Output of a DFT surrogate for known or invented materials (not calculations)

When the neutral cobalt vacancy (V_Co) in Sc₃Ta₂Co₆ (space group I4/mmm) (Co-rich) is calculated with ML-DFT (r2SCAN), the defect formation enthalpy ΔHf is 1.30 eV.
We ran ML-DFT (r2SCAN) on a neutral Se vacancy in Ta2Ni3Se8 (space group Pbam) (Se-rich) and found that its defect formation enthalpy ΔHf is 2.16 eV.